Estimates, from a fitted model

Columns: ML-estimated Debye characteristic temperature [K]; ML-estimated volume per atom [Å³]; ML-estimated polycrystalline Young's modulus [GPa]
MnGeS = 320 17.90 90
Fe0.76Co0.24Sb2S4 = 242 21.5 49
InCrTe = 190 23.5 57
HgLiRbO2 = 185 18.88 36
NdGe3Mo = 280 18.79 160
Cu2BaGeS2Se2 = 263 23.2 67
Ga3GdTe2 = 214 25.5 67
AlNi0.1Pd0.9 = 365 14.06 170